Surrogate-model predictions

* zinc-blende InP, Ge on interstitial sites with charge +4: surrogate r2SCAN kinetic barrier to long-range diffusion 1.92 eV
* Al2O3 [R-3c], Fe migration by the vacancy mechanism, corundum, on Al's site, paired with a vacancy of Al, charge -4: ML-HSE06 migration barrier 2.33 eV
* silicon, interstitial Mn atoms in charge state +3: surrogate r2SCAN migration barrier 0.9 eV
* SiC, Mn_Si with a neighbouring V_Si [-1], 4H: ML-estimated r2SCAN activation energy for migration 4.28 eV
* monoclinic ZrO2, As interstitial with charge +3: estimated HSE06 activation energy for migration 3.01 eV
* TiO2, As_O-V_O pair in charge state +1, rutile: ML-predicted r2SCAN migration barrier 2.03 eV
* ZnTe, vacancy-assisted Br on Te sites (with V_Te) [+3], zinc-blende: ML-predicted r2SCAN diffusion barrier 1.41 eV
* hafnon, HfSiO4, interstitial N atom carrying total charge -1: ML-predicted r2SCAN migration energy 1.22 eV
* LaAlO3 [R-3c], Si_int in the -2 charge state, rhombohedral: ML-estimated HSE06 migration barrier 1.32 eV
* SnO [P4/nmm], interstitial As atom in charge state +3, tetragonal: ML-estimated r2SCAN diffusion barrier 1.15 eV
* AlN, diffusing Co interstitials in the +2 charge state, wurtzite: ML-predicted HSE06 energy barrier for diffusion (excluding formation) 1.65 eV
* diamond-cubic Ge, germanium-vacancy-assisted migration of germanium-site vanadium, +2 charge state: ML-hybrid DFT (HSE06) migration barrier 1.5 eV
* β-Si3N4, Te on interstitial sites, q = +1: ML-r2SCAN activation energy for migration 0.23 eV
* La2O3 [P-3m1], chlorine migration by the interstitial mechanism, hexagonal, charge +1: ML-r2SCAN migration enthalpy 1.2 eV
* TaN [P-6m2], As_Ta–V_Ta complex, WC-type: ML-predicted r2SCAN migration barrier 3.21 eV
* Y2O3 [Ia-3], diffusing Al interstitials carrying total charge -1, bixbyite: ML-predicted r2SCAN diffusion barrier 1.26 eV